Every entry in this file is a machine-learned estimate of what the listed functional would return, not a calculated or measured result. Some random noise has been added.

The estimated HSE06 hybrid DFT number for the binding energy (positive if they attract) (between neutral defects) of F incorporated on the O sublattice next to interstitial Hf in rutile tin dioxide (P4$_2$/mnm) is -0.66 eV.
The estimated HSE06 hybrid DFT functional places the binding energy (neutral defects, energy released on pairing) for Ag on N's site next to As on O's site in sinoite (Si2N2O) at 1.3 eV.
System: an adsorbed Ag atom in the first coordination shell of one F atom in place of a host Mo atom in 1L MoTe$_{2}$ (remark: all defects neutral); functional: estimated HSE06 hybrid DFT; pair binding energy: about 2.4 eV.
Question: For the complex formed by interstitial W and a substitutional Au impurity at the Si site in 4H-SiC, what is the binding energy of the complex (positive means attraction) for neutral defects in estimated HSE06 hybrid DFT? Answer: about 3.95 eV.
Question: For the complex formed by an Ag interstitial defect and a Ru interstitial defect (Ag<sub>i</sub>–Ru<sub>i</sub>) in bixbyite In<sub>2</sub>O<sub>3</sub>, what is the pair binding energy for neutral defects (isolated defects minus complex) in estimated HSE06 hybrid DFT? Answer: -0.04 eV.
The estimated HSE06 hybrid DFT functional places the pair binding energy for O at a site normally held by S and one B atom adsorbed on the sheet in adjacent positions in the 1L MoS$_{2}$ lattice (remark: all defects neutral) at 2.41 eV.
For a substitutional gold dopant adjacent to an iron interstitial in cubic diamond (carbon), the E<sub>b</sub> for neutral defects (positive = bound) expected from estimated HSE06 hybrid DFT is about 4.5 eV.
Modelling a Bi–vacancy defect pair (Bi_Hf–V_Zr) in ordered Hf0.5Zr0.5O2 (Pc, an ordered alloy) with estimated HSE06 hybrid DFT, one finds that the Eb for neutral pair from neutral constituents (isolated defects minus complex) is 3.5 eV.
What does estimated HSE06 hybrid DFT give for the E$_b$ (neutral defects, positive means attraction) of a complex of the lithium interstitial and oxygen-site silicon (Li$_\text{i}$–Si$_\text{O}$) in C-type Y$_2$O$_3$? about 2.8 eV.
The estimated HSE06 hybrid DFT functional places the pairwise binding energy for the Mg-on-Mo substitution immediately neighbouring Te on the S sublattice in 1L MoS$_{2}$ (remark: all defects neutral) at about 0.7 eV.
